- monoclinic Mg3Al2GaAs3Se3 in Pm, No. 6: ML-DFT (r2SCAN) estimated band gap 1.86 eV
- orthorhombic CaZn3 (101) surface in Pnma, No. 62: ML-DFT (r2SCAN) surface energy 0.86 J/m²
- SrSnO3 in Pnma, F on O's site: ML-hybrid DFT (HSE06) (remark: further charges may be stable) transition level above valence band (+1/0) 3.57 eV
- Zr16W8O45 in P-1: ML-hybrid DFT (HSE06) electronic permittivity 5.80